Neural-network predictions for real and hypothetical materials.

1. Bi2CuCoO6 [Cm]: ML-r2SCAN+U εs 30
2. K3Mo3O8 [#164]: ML-r2SCAN+U, with HSE06's ε∞ εs 18
3. TeH22C26Se2N6O6 [#194]: ML-r2SCAN and r2SCAN+rVV10 εs 4.4
4. CsNaTlGaF6 [#216]: ML-r2SCAN εs 12
5. Rb3TaGa4Po6PdRu [#14]: ML-r2SCAN εs 16
6. SrMnTe2 [#75]: ML-r2SCAN and r2SCAN+rVV10 εs 12
7. C10H17Br2N3 [P21]: ML-r2SCAN and r2SCAN+rVV10 εs 4.1
8. Ca2TiSbO6 [#11]: ML-r2SCAN+U and HSE06 εs 29
9. La2MgGa2PdSe7 [P2221]: ML-r2SCAN and r2SCAN+rVV10 εs 17
10. C9H14Br5Cu2N [#2]: ML-r2SCAN and r2SCAN+rVV10 εs 4.8
11. LiAl9Ag8Te3S15 [#2]: ML-r2SCAN and r2SCAN+rVV10 εs 8
12. KPuS2 [#166]: ML-r2SCAN+rVV10 and HSE06 εs 12
13. Li5Ag3Ge4O12 [#12]: ML-HSE06 εs 10
14. magnesium indium sulfide [#82]: ML-r2SCAN and r2SCAN+rVV10 εs 8
15. Ni3WO6 [#146]: ML-HSE06 εs 15
16. Cd2HgI4 [I-42m]: ML-r2SCAN and r2SCAN+rVV10 εs 8
17. NaLiCo8H10O4 [#15]: ML-r2SCAN and r2SCAN+rVV10 εs 11
18. barium metavanadate [#62]: ML-r2SCAN εs 18
19. Ca5SnSe6 [#12]: ML-r2SCAN and r2SCAN+rVV10 εs 18
20. Al3Si4Sb3 [#44]: ML-r2SCAN εs 13
21. Li2TlPS4 [I-42m]: ML-HSEsol εs 17
22. CrHg2SbAs2O16 [R3m]: ML-r2SCAN+U and HSE06 εs 8
23. dicalcium silicate [#14]: ML-r2SCAN εs 12
24. SrSbO4 [#15]: ML-PBEsol+U εs 11
25. TlF2 [#15]: ML-r2SCAN εs 14
26. Ca2HfS4 [Pbam]: ML-r2SCAN εs 31
27. C19H16N2O [#2]: ML-HSEsol εs 3.9
28. magnesium indium oxide [#227]: ML-r2SCAN εs 9
29. C14H13N5O2S [#2]: ML-r2SCAN εs 4.2
30. Sr2Mg3S5 [#58]: ML-r2SCAN εs 13
31. Ba2Na4TeSe9 [P4/mmm]: ML-r2SCAN and r2SCAN+rVV10 εs 14
32. ZnFeSiO4 [Cmcm]: ML-r2SCAN+U and HSE06 εs 10